Machine-learning estimates for known or invented materials (not calculations):

When Ag2HgGeTeS3 (space group Cm) is calculated with ML-r2SCANh, the estimated VBM–CBM gap is 0.84 eV.